crystal; symmetry; case; method; mean lattice thermal conductivity with one isotope of each element at 300 K by the Boltzmann equation in r2SCAN [W/(m K)]
BaGa2SiS6; P1; -; ML-r²SCAN+rVV10; 1.2
HfLi2TeO6; #34; -; ML-r²SCAN; 4
HgK2Cs2As2; #166; temperature: 300; ML-r²SCAN+rVV10; 0.7
Ag3K2RbAs2; #166; -; ML-r²SCAN+rVV10; 1.1